Surrogate-model predictions

YOF (0001) covered by Ti (0001)
functional: ML-r2SCAN+rVV10
remark: this method failed a lab check: a work of adhesion's change between two substrates
work of separation W_sep: 0.93 J/m^2

Au (100) on top of ThO₂ (111)
functional: ML-r2SCAN+rVV10
remark: this method failed a lab check: work of separation
work of separation W_sep: 0.83 J/m^2

PrOI (001) on top of La₂O₂S (011̄1)
functional: ML-r2SCAN+rVV10
work of separation W_sep: 0.23 J/m^2

MnPt (110) on top of RbYS₂ (0001)
functional: ML-r2SCAN+rVV10
remark: this method failed a lab check: work of separation
work of separation W_sep: 0.36 J/m^2

baddeleyite-type ZrO₂ (111) covered by Ti (0001)
functional: ML-r2SCAN+rVV10
remark: this method failed a lab check: a work of adhesion's change between two substrates
work of separation W_sep: 2.8 J/m^2

Ti₃Ge (101) on top of Ti₂AlN (0001)
functional: ML-r2SCAN+rVV10
work of separation W_sep: 4.05 J/m^2

Ti₂N (101) covered by Sc (0001)
functional: ML-r2SCAN+rVV10
remark: this method has passed no lab check, and failed one on pairs that react
work of separation W_sep: 3.04 J/m^2

Zr₂InN (0001) on top of Ag₂MoO₄ (111)
functional: ML-r2SCAN+rVV10
remark: this method failed a lab check: work of separation
work of separation W_sep: 2.83 J/m^2

ThRh₃ (100) on top of YCuS₂ (100)
functional: ML-r2SCAN+rVV10
remark: this method failed a lab check: work of separation
work of separation W_sep: 2.63 J/m^2

I4/mmm In(001) on Pa-3 RuSe2(100)
functional: ML-r2SCAN+rVV10
remark: this method failed a lab check: work of separation
work of separation W_sep: 1.26 J/m^2

fcc Co (100) on top of Ti₅Al₂C₃ (0001)
functional: ML-r2SCAN+rVV10
work of separation W_sep: 4.84 J/m^2

B₆As (0001) on top of CaNb₂O₆ (010)
functional: ML-r2SCAN+rVV10
work of separation W_sep: 2.57 J/m^2

Fm-3m Ir(111) on P-6m2 LiPd(10-10)
functional: ML-r2SCAN+rVV10
work of separation W_sep: 3.77 J/m^2

TlInS₂ (0001) on top of SiO₂ (100) (P4₁2₁2)
functional: ML-r2SCAN+rVV10
work of separation W_sep: 1.01 J/m^2

P21/m ZrTe3(10-1) on F-43m BeTe(110)
functional: ML-r2SCAN+rVV10
remark: this method failed a lab check: work of separation
work of separation W_sep: 0.41 J/m^2

ZrSe₃ (101) on top of YScO₃ (001)
functional: ML-r2SCAN+rVV10
work of separation W_sep: 0.75 J/m^2